Within ML-r2SCAN, Ga2AsSb (001) contacted by SrSi is found to have an interface energy of -0.56 J/m².
Within ML-r²SCAN and r²SCAN+rVV10, AlSbO3 in R-3, rhombohedral is found to have a static dielectric constant of 7.3.
amorphous Ge88Ga12 oxide was studied in ML-r²SCAN+rVV10 (remark: a learned potential made the glass), where its Young's modulus equals 44.8 GPa.
Within ML-r2SCAN, amorphous Te86W8Ta4Mg2 oxide (remark: a learned potential made the glass) is found to have a static dielectric constant of 24.5.
a HfGeO4 (112) (I41/a)/Sr3Ti2O7 (001) (I4/mmm) stack was studied in ML-r²SCAN+rVV10 with HSE06 band edges, where its valence offset (film less substrate) equals -0.65 eV.
Within ML-r²SCAN+rVV10, melt-quenched amorphous Te-doped La2O3 (23 cation % Te) (remark: a learned potential made the glass) is found to have a Young's modulus of 65 GPa.
Within ML-r2SCAN, N in Au at 600 K is found to have a free energy of segregation to grain boundaries of -0.33 eV.
Within ML-r2SCAN, SrY4MgO8 in P1 is found to have an electronic permittivity of 3.74.
Co3NiB2 in Pma2 was studied in ML-r2SCAN, where its estimated band gap equals 0.00 eV.
Within ML-r²SCAN+rVV10, PbS (100) (Fm-3m) grown on BaTiO3 (010) (Amm2) (remark: this method failed a lab check) is found to have a work of separation of 0.59 J/m².
Within ML-r2SCAN, the (101) surface plane of CaSr2O3 in Pnma, orthorhombic (from the bulk band edges) is found to have an ionization potential of 3.59 eV.
Within ML-HSE06, ordered CuIn0.5Al0.5Se2 in R3, rhombohedral is found to have an estimated band gap of 1.35 eV.